According to ML-r²SCAN+rVV10, B₆Cl₂₆In₂Na₃Tl₃ in Amm2 has an electron effective mass m* of 2.26 mₑ.
At the ML-r²SCAN level, LuN₁₇Y₁₄ in P1̄ shows a shear modulus μ of 99 GPa.
At the ML-HSE06 + spin-orbit coupling level, a Ga₀.₅₆₂₅In₀.₄₃₇₅P/InAs heterostructure, coherently strained to (001)-oriented AlAs₀.₇₅P₀.₂₅ (remark: this method failed a lab check) shows an Ec(second layer) - Ec(first layer) of -0.81 eV.
According to ML-r²SCAN on a learned potential's paths, v_O migration in CrLaOS₂ in Pnma (ion charge: -2, path: the easiest) has an E_mig of 1.20 eV.
At the ML-r²SCAN level, the (010) surface of Tm2SnTe in Cmcm shows a surface energy per unit area of 0.31 J m-2.
According to ML-r²SCAN, lanthanum tristannide (LaSn₃) in Pm3̄m has a plasma frequency ωp of 7.20 eV.
At the ML-r²SCAN+rVV10 level, tellurium disulfide (TeS₂) in C2/m shows an enthalpy of formation of 0.07 eV per atom.
According to ML-HSE06, on the structure from r²SCAN+U, NiSb2O6 in P42/n has an ε_inf of 4.05.
At the ML-r²SCAN+rVV10 level, a rhombohedral Ba₂PCl (101̄4)/tetragonal NbGa₃ (101) junction (remark: this method failed a lab check) shows an interface separation energy of 1.35 J m-2.
According to ML-r²SCAN+rVV10 with HSE06 band edges, the rhombohedral GaGeTe (0001)/monoclinic Ga₂O₃ (100) heterojunction has an Ev(film) - Ev(substrate) of 3.24 eV.
At the ML-HSE level, F incorporated on the O sublattice in barium molybdate(VI) (BaMoO₄) in P2₁/c (remark: further charges may be stable) shows an ε(+1/0) − Ev of 4.19 eV.
At the ML-r²SCAN with HSE06 band edges level, ScNi₂ on Cd₂SeTe (001) (remark: this method failed a lab check) shows a Schottky barrier Φn of -0.12 eV.
According to ML-r²SCAN, AlAuDy(1 0 0) in Pnma has an electron work function of 2.64 eV.
At the ML-HSE06 + spin-orbit coupling level, In0.125Ga0.875P/Al0.75Ga0.25As0.125P0.875 on GaAs(001) (remark: this method failed a lab check) shows an Ev(first layer) - Ev(second layer) of 0.36 eV.
At the ML-r²SCAN level, Rh5PtIn6 in Cmmm shows an enthalpy of formation of -0.51 eV per atom.
According to ML-r²SCAN, strontium metaborate (SrB₂O₄) in Pbcn (at a temperature of 300 K) has an isotopically pure κph of 4.5 W/m·K.
At the ML-r²SCAN+U level, a neutral O vacancy in Zn3Bi2Si3O12 in Ia-3d (O-rich) shows a formation energy E_f of 4.77 eV.
According to ML-r²SCAN with HSE06 band edges, Fe incorporated on the In sublattice in AlInP₂ in P4̄m2 (remark: further charges may be stable) has an ε(0/-1) − Ev of 1.12 eV.
At the ML-r²SCAN+rVV10 level, the Ti-terminated CaTiO₃ (010)/Pb (001) interface (remark: this method failed a lab check) shows a work of interfacial separation per unit area of 0.50 J m-2.
At the ML-revTPSS level, La₂Ni₃Zn in R3̄m shows an enthalpy of formation of -0.29 eV per atom.
According to ML-r²SCAN+rVV10 with HSE06 band edges, the YAlO₃ (001)/NiAl (110) interface has a Schottky barrier Φn of 3.33 eV.
According to ML-HSE, C₇H₆CoN₄(0 1 0) in C2/c (from the bulk band edges) has a VBM depth below vacuum of 6.41 eV.
According to ML-r²SCAN, amorphous Si45C40Mg15 oxynitride with 64% N (remark: a learned potential made the glass) has a static dielectric constant of 8.2.
According to ML-r²SCAN+rVV10 with HSE06 band edges, monolayer GaTe on Pb(110) (remark: this method failed a lab check) has a Schottky barrier Φn of 0.43 eV.
At the ML-r²SCAN level, CuGaSi₂(112̄0) in P3m1 shows an electron work function of 4.65 eV.
According to ML-r²SCAN, amorphous Ge₄₇As₇Se₄₆ (remark: a learned potential made the glass) has a static dielectric constant of 19.3.
At the ML-r²SCAN level, La2Zn4Al3Sn in P-4m2 shows a compression modulus of 74 GPa.
At the ML-r²SCAN level, AlBCsH₇ in P3̄ (remark: without LO-TO splitting) shows a top zone-centre optical mode of 2456 1/cm.
According to ML-r²SCAN+rVV10 with HSE06 band edges, monolayer SnO on Hf(10-10) (remark: this method failed a lab check) has a Schottky barrier Φn of 1.90 eV.
At the ML-r²SCAN+rVV10 level, C13H8ClCuN5O in P21/m shows an electron effective mass m* of 12.3 mₑ.
According to an ML model of a dielectric-dependent hybrid + spin-orbit coupling, a β-Ga₂O₃/β-Ga₀.₇₅Al₁.₂₅O₃ heterostructure, coherently strained to (010)-oriented β-Al₁.₅In₀.₅O₃ (remark: this method failed a lab check) has an Ec(second layer) - Ec(first layer) of 1.31 eV.
According to ML-r²SCAN, PtHf on top of amorphous HfO₂, interfacial oxygen 4.5 nm⁻² (remark: a learned potential made the glass; this method failed a lab check) has an effective gate work function φm,eff of 3.85 eV.